A fitted model's guesses for materials that may not exist.

Formula, Space group, System, Functional, Remark, Result
cobalt nickel arsenide (CoNiAs2), P-3m1, -, ML-DFT-PBEsol, -, rigidity modulus 68 GPa
C24H18Ca4, P212121, -, ML-DFT-HSE06, -, estimated bandgap energy 2.88 eV
holmium ruthenium silicide (HoRu2Si2), I4/mmm, -, ML-DFT-r2SCAN, -, incompressibility 164 GPa
V2C on ZnO(10-10), -, -, ML-r2SCAN with HSE06 band edges, this method failed a lab check, barrier height ΦBn -0.11 eV
tungsten carbide (W3C2), P4/mbm, -, ML-DFT (LDA), -, rigidity modulus 197 GPa
ThAgPO, P4/nmm, "F_i, in the growth that favours it most", ML-r2SCAN with HSE06 band edges, further charges may be stable, formation energy with the Fermi level at midgap 2.31 eV
a-La2O3-Bi2O3-Nb2O5 (molar ratio 55:26:19), -, -, ML-DFT-r2SCAN, a learned potential made the glass, ε(0) 24.2
MgAg3Zn2, P4/mmm, (113) surface, an ML model of the study of adsorption in HSE06 (starting from r2SCAN+rVV10's structures), -, HSE06-calculated oxygen adsorption energy ΔE_O 0.05 eV
Hf-Cu-Zn compound HfCuZn4, P4/mmm, -, ML-DFT-r2SCAN, -, rigidity modulus 47.0 GPa
strontium titanium oxide (Sr2Ti7O16), R-3, -, ML-DFT-r2SCAN, -, hole eff. mass 3.11 m_0
Co2Si3Te3, R-3, Te_Si, ML-r2SCAN+rVV10 with HSE06 band edges, further charges may be stable, (0/-) defect level above the top of the valence band 1.00 eV
Y-Ni-In compound YNiIn3, Pnma, -, ML-DFT-r2SCAN, -, rigidity modulus 37.9 GPa
La0.5Y0.5ScO3/AgTa0.5Nb0.5O3 on LaAl0.75Sc0.25O3(001), -, -, an ML model of a dielectric-dependent hybrid with spin–orbit coupling, this method failed a lab check, CBO (AgTa0.5Nb0.5O3 relative to La0.5Y0.5ScO3) -2.94 eV
BaSr2Ca6Cd3O12 (001), C2/c, -, ML-r2SCAN+rVV10, -, γ_surf 0.89 J m⁻²
UWCu3, P63/mmc, (10-12) surface, ML-DFT-r2SCAN, -, WF 3.87 eV
BaW4O8(PO4)2, I-42m, O_i, ML-r2SCAN with HSE06 band edges, further charges may be stable, (0/-) defect level above the top of the valence band 1.45 eV